Estimated by a model fitted to DFT

compound	space group	case	theory	remark	result
β-Ga2O3	C2/m	nitrogen atom at an interstitial site beside a zinc atom occupying a gallium site	ML-predicted HSE06	-	neutral-state association energy 2.15 eV
corundum (Al2O3)	-	Ag on Al's site next to S on O's site	ML-predicted HSE06	-	binding energy (positive if they attract) (between neutral defects) 2.71 eV
4H-SiC	-	As_C-O_C pair	ML-estimated HSE06	-	energy released by the reaction As_C(+1) + O_C(+2) → As_C–O_C(+3) -0.77 eV
diamond cubic Si	Fd-3m	Fe atom at an interstitial site next to a N_i interstitial	ML-predicted HSE06	-	energy released by the reaction Fe_i(0) + N_i(0) → Fe_i–N_i(0) 1.46 eV
wurtzite AlN	-	O-on-N substitution and Mo on the Al sublattice on neighbouring sites	ML-predicted HSE06	-	fixed-charge binding energy for Mo_Al(+2) + O_N(+1) → Mo_Al–O_N(+3) -1.4 eV
zinc-blende GaP	-	+2 state of Ge_i	surrogate HSE06	-	kinetic barrier to long-range diffusion 1.43 eV
α-quartz SiO2	-	Ga on O's site next to interstitial Cr	surrogate HSE06	shallow levels aren't counted	(+1/0) level measured from the valence band maximum 4.48 eV
fluorite CaF2	-	S_F + V_F complex, q = 0	surrogate HSE06	-	hopping barrier for long-range diffusion 1.8 eV
zinc-blende InP	-	interstitial C paired with the Mo_In substitutional defect at nearest-neighbour distance	surrogate HSE06	-	energy lowering upon pairing, Mo_In(+2) + C_i(+1) → Mo_In–C_i(+3) 0.27 eV
C	Fd-3m	V_C defect directly beside an extra Ni atom between lattice sites	surrogate HSE06	-	association energy for v_C(-1) + Ni_i(0) → v_C–Ni_i(-1) 6.17 eV
BN	F-43m	Sn on the B sublattice in the first coordination shell of the Ba_B substitutional defect	ML-estimated HSE06	shallow levels aren't counted	transition level below conduction band (+1/0) 3.95 eV
m-HfO2	-	complex formed by a Na interstitial and a vanadium interstitial	estimated HSE06 hybrid DFT	shallow levels aren't counted	(−/2−) defect level above the top of the valence band 5.68 eV